Machine-learning estimates, not calculations

monoclinic ZrO2 in P21/c, Mo on Zr's site next to interstitial Fe by ML-predicted HSE06 => association energy (isolated defects minus complex) for Mo_Zr^{2+} + Fe_i^{3+} ⇌ (Mo_Zr–Fe_i)^{5+} -1.07 eV
wurtzite ZnO in P6_3mc, nitrogen–strontium complex (N_O–Sr_Zn) by estimated HSE06 => association energy (isolated defects minus complex) for N_O^{0} + Sr_Zn^{0} ⇌ (N_O–Sr_Zn)^{0} 0.11 eV
4H-SiC, vanadium substitutional on silicon neighboring a chromium interstitial defect by surrogate HSE06 => association energy (isolated defects minus complex) for vanadium_Si^{-} + Cr_i^{+} ⇌ (vanadium_Si–Cr_i)^{0} 1.61 eV
alpha-Al2O3 in R-3c, copper–potassium complex (Cu_Al–K_i) by ML-predicted HSE06 (remark: shallow levels aren't counted) => E_c − ε(2+/+) 7.9 eV
β-Si3N4, calcium–hydrogen complex (Ca_Si–H_i) by ML-estimated HSE06 (remark: shallow levels aren't counted) => ε(0/-) − E_v 1.12 eV
alpha-quartz SiO2 in P3_221, strontium–vacancy complex (Sr_Si–V_Si) by ML-estimated HSE06 => association energy (isolated defects minus complex) for Sr_Si^{+} + V_Si^{0} ⇌ (Sr_Si–V_Si)^{+} 4.59 eV
GaSb in F-43m, interstitial carbon (C_i) diffusion, zinc-blende, q=-2 by ML-r2SCAN => migration barrier 0.81 eV
zinc-blende GaAs in F-43m, beryllium–sodium complex (Be_Ga–Na_Ga) by estimated HSE06 (remark: shallow levels aren't counted) => ε(-/2-) − E_v 0.4 eV
diamond (C), oxygen–selenium complex (O_C–Se_C) by surrogate HSE06 (remark: shallow levels aren't counted) => ε(0/-) − E_v 4.15 eV
hafnon (HfSiO4), magnesium substitutional on silicon neighboring a vanadium interstitial defect by estimated HSE06 => association energy (isolated defects minus complex) for p-type limit, E_F = E_v 0.48 eV
h-BN in P6_3/mmc, selenium–oxygen complex (Se_N–O_i) by ML-estimated HSE06 => association energy (isolated defects minus complex) for Se_N^{+} + O_i^{2-} ⇌ (Se_N–O_i)^{-} 3.31 eV
zircon-type ZrSiO4, aluminum–nickel complex (Al_Zr–Ni_Si) by ML-estimated HSE06 (remark: shallow levels aren't counted) => ε(-/2-) − E_v 2.43 eV
hexagonal La2O3, fluorine–gallium complex (F_O–Ga_La) by surrogate HSE06 => association energy (isolated defects minus complex) for F_O^{+} + Ga_La^{2-} ⇌ (F_O–Ga_La)^{-} 0.63 eV
wurtzite AlN in P63mc, Ca on Al's site next to interstitial N by ML-HSE06 => association energy (isolated defects minus complex) for Ca_Al^{-} + N_i^{0} ⇌ (Ca_Al–N_i)^{-} 0.52 eV
β-Ga2O3 in C2/m, N on O's site next to Sn on Ga's site by estimated HSE06 => association energy (isolated defects minus complex) for neutral pair from neutral constituents 2.48 eV
ZnGaInO4 in P2/m, interstitial tungsten (W_i) diffusion, ordered crystalline, q=+1 by ML-r2SCAN => migration barrier 1.12 eV